Approximate values from a learned model for real and hypothetical materials.

Ba2Ge4Se7S (P-4)
functional: ML-r2SCAN and r2SCAN+rVV10
high-frequency relative permittivity: 6.36